Surrogate-model predictions

crystal; space group; system; functional; result
zinc-blende BAs; -; Ta atom at an interstitial site [0]; ML-predicted r2SCAN; long-range migration barrier 2.59 eV
CdTe; F-43m; Cu_i with charge +2, zinc-blende; surrogate HSE06; migration energy 0.52 eV